These calculated values have been blurred a little, so none is exact.

This section concerns the N_O–F_O center in cubic Sc2O3, whose binding energy (positive if they attract) (Fermi level at the conduction band's bottom) in approximate DFT-HSE06 is 0.12 eV.
Note on K migration by the interstitial mechanism in ZrSiO4 (I41/amd, zircon-type, charge +1): migration barrier (along [0 0 1]) with approximate DFT-HSE06 is 0.2 eV.
Within the approximate r2SCAN with HSE06 band edges approximation, the electron barrier for ZnSe(001) with a CoGa3 overlayer (remark: this method failed its lab check) takes the value about 0.99 eV.
As for trigonal CaMg2N2(10-11) on tetragonal K2PdCl4(001), the conduction offset (film less substrate) with approximate r2SCAN+rVV10 with HSE06 band edges comes out at 2.5 eV.
With exchange and correlation described by approximate PBE0, the transition level above valence band (+1/0) for the Si_Zr–Al_Zr center in monoclinic ZrO2 (P2_1/c, No. 14) (remark: the host may rearrange around Al_Zr–Si_Zr(+1)) is 1.0 eV.
The approximate DFT-HSE06 value of the transition level below conduction band (+1/0) for the O_C–B_Si center in 4H-SiC (P6_3mc, No. 186) is about -0.14 eV.
In this work, the binding energy (positive if they attract) (between neutral defects) for the Va_Ga–Be_Ga center in cubic GaAs (remark: Be_Ga–v_Ga(0) can rearrange into a lower defect; the host may rearrange around Be_Ga–v_Ga(0); Be_Ga–v_Ga can rearrange into a lower defect; v_Ga can rearrange into a lower defect) at the approximate DFT-HSE06 level is about 0.47 eV.
Estimated electron barrier from the first layer into the second for the junction between GaP and In0.125Al0.125Ga0.75P on GaP(001) (approximate HSE06 + spin-orbit coupling): about -0.29 eV.
Evaluating the hole barrier from the lower sheet into the upper for 1L-GeBi2Te4/1L-BiTeI (remark: this method failed a lab check: barrier for holes) with approximate r2SCAN+rVV10 with HSE06 band edges gives -1.36 eV.
At the approximate DFT-HSE06 level, the top of the highest hop in which the guest moves for Se migration by the vacancy mechanism in AlAs (F-43m, zinc-blende, on As's site, paired with a vacancy of As, charge -2) is about 2.00 eV.
Approximate DFT-HSE06 puts the metastable transition level above valence band (+3/+2) for the S_O–C_O center in m-HfO2 (remark: a level of C_O–S_O may be missing) at 1.81 eV.
The entry for iron sitting on gallium or indium sites where the In0.25Ga0.75N layer meets the underlying GaN(0001) (2.85×10¹⁴ per cm²) (remark: a nearly equal site gives another shift) records the approximate DFT-r2SCAN energy relative to the main interface site (in place of Ga, in the first atomic layer of GaN) as about 0.07 eV.
Property: partition energy (inside Al0.25Ga0.75N less inside GaN); system: boron sitting on aluminum or gallium sites where the Al0.25Ga0.75N layer meets the underlying GaN(0001) (2.85×10¹⁴ per cm²); approximate DFT-r2SCAN value: -0.26 eV.
According to approximate r2SCAN+rVV10 with HSE06 band edges, the conduction offset (film less substrate) for monoclinic ScAl3N4(010) [wurtzite (11-20)] on orthorhombic Ca3Ti2O7(110) equals about 2.1 eV.
Approximate DFT-HSE06 | the Al_Zn–Al_Zn center in cubic ZnS | metastable transition level below conduction band (+2/+1) | 0.1 eV
Evaluating the segregation energy per defect for the W Σ19(116) GB with Cl substituting for W at the open site with approximate r2SCAN (Ansatz, on a learned potential's structure, coarse mesh) gives about -2.96 eV.
